Surrogate-model predictions

Compound & Method & Remark & Work of separation [J/m²] \\
\hline
Cmcm ScGe(010) on Fdd2 Ba3P4(110) & surrogate r²SCAN+rVV10 & this method failed a lab check: work of separation & 0.91 \\
Pt(110) (Fm$\bar{3}$m)/Mg$_2$GeO$_4$(110) (Fd$\bar{3}$m) interface & surrogate r²SCAN+rVV10 & this method failed a lab check: work of separation & 2.08 \\
Cmcm YSi(010) on Fm-3m PrH2(110) & surrogate r²SCAN+rVV10 & - & 1.42 \\
PtGe$_2$(101) (Pnnm)/NiSi$_2$(110) (Fm$\bar{3}$m) interface & surrogate r²SCAN+rVV10 & - & 1.96 \\
RbTbS$_2$(10$\bar{1}$4) (R$\bar{3}$m)/Ca$_2$SiO$_4$(010) (Pnma) interface & surrogate r²SCAN+rVV10 & - & 0.94 \\
Pm-3m TbHg(100) on Cmcm CrB(111) & surrogate r²SCAN+rVV10 & - & 3.28 \\
IrO$_2$(110) (P4$_2$/mnm)/YPd$_3$(100) (Pm$\bar{3}$m) interface & surrogate r²SCAN+rVV10 & - & 3.71 \\
TiW(100) (Fd$\bar{3}$m) [bcc (100)]/CoSi$_2$(111) (Fm$\bar{3}$m) interface & surrogate r²SCAN+rVV10 & - & 4.31 \\
SmRh(111) (Pm$\bar{3}$m)/ThCl$_4$(101) (I4$_1$/amd) interface & surrogate r²SCAN+rVV10 & this method failed a lab check: work of separation & 1.16 \\
Mo-terminated MoB$_2$(0001)–Os(0001) interface & surrogate r²SCAN+rVV10 & this method has passed no lab check, and failed one on pairs that react & 5.66 \\
NbIr$_3$(111) (Pm$\bar{3}$m)/Ru(10$\bar{1}$1) (P6$_3$/mmc) interface & surrogate r²SCAN+rVV10 & - & 5.9 \\
NbTe$_4$(100) (P4/mcc)/CuAlSe$_2$(110) (I$\bar{4}$2d) interface & surrogate r²SCAN+rVV10 & this method failed a lab check: work of separation & 0.34 \\